## MgPt2Zn4 (space group P1)
ML-r2SCAN results
C33: 183 GPa

## SrCa2V2Te8 (space group R-3)
ML-r2SCAN results
C33: 40 GPa

## Ca4ZrSb4 (space group P42/nmc)
ML-r2SCAN+rVV10 results
C33: 70 GPa

## SrLi4Mg2Ge9Pd (space group Cmc21)
ML-r2SCAN results
C33: 99 GPa

## Sr6Ca2Ni4Sb6N3 (space group Amm2)
ML-r2SCAN results
C33: 95 GPa

## LiTl2TaS4 (space group C2)
ML-r2SCAN results
C33: 41 GPa

## Sr2CdLa2As4 (space group C2/m)
ML-r2SCAN+rVV10 results
C33: 82 GPa

## La3Cu2RhSn3 (space group P-62m)
ML-r2SCAN results
C33: 124 GPa